ZrP2O7 (zirconium pyrophosphate) (P21/c) / ML-DFT (r2SCAN) / r2SCAN band gap without spin-orbit coupling: 5.27 eV
RbAgZrSe2S (Cmcm) / ML-DFT (r2SCAN) / r2SCAN band gap without spin-orbit coupling: 0.79 eV
B7H45C12N2O12 (Fmmm) / ML-DFT (r2SCAN) / r2SCAN band gap without spin-orbit coupling: 5.89 eV
Y5As2O10F (C2/m) / ML-DFT (r2SCAN) / r2SCAN band gap without spin-orbit coupling: 3.72 eV
Sb3AsS10 (Pm) / ML-DFT (r2SCAN) / r2SCAN band gap without spin-orbit coupling: 1.21 eV
Li2PdIn2S6 (C2/m) / ML-DFT (r2SCAN) / r2SCAN band gap without spin-orbit coupling: 1.25 eV
TlScAs2S6 (P-1) / ML-DFT (r2SCAN) / r2SCAN band gap without spin-orbit coupling: 1.64 eV
HeFrLiMgPo2 (I-4m2) / ML-DFT (r2SCAN) / r2SCAN band gap without spin-orbit coupling: 2.18 eV
BaInF3 (C2/m) / ML-DFT (r2SCAN) / r2SCAN band gap without spin-orbit coupling: 2.34 eV
Rb2Li2PuSe4 (C2/m) / ML-DFT (r2SCAN) / r2SCAN band gap without spin-orbit coupling: 0.71 eV
Y3ScTe6 (R-3) / ML-DFT (r2SCAN) / r2SCAN band gap without spin-orbit coupling: 1.46 eV
Sr6F8N10O10 (P-1) / ML-DFT (r2SCAN) / r2SCAN band gap without spin-orbit coupling: 1.35 eV
K2CsInCl6 (R3) / ML-DFT (r2SCAN) / r2SCAN band gap without spin-orbit coupling: 4.50 eV
KCN3O6 (P21/c) / ML-DFT (r2SCAN) / r2SCAN band gap without spin-orbit coupling: 2.86 eV
CsPaCl6 (R-3m) / ML-DFT (r2SCAN) / r2SCAN band gap without spin-orbit coupling: 2.80 eV
ordered Ga0.5Al0.5Sb (Pc) / ML-DFT (r2SCAN) / r2SCAN band gap without spin-orbit coupling: 0.92 eV